* Al4In4Sb7P (P1): ML-r²SCAN+rVV10 electron density-of-states effective mass 0.13 m_0
* Ce8Ga3Co3RuW (P63mc): ML-r2SCAN meta-GGA unscreened free-carrier plasma energy ħω_p 1.4 eV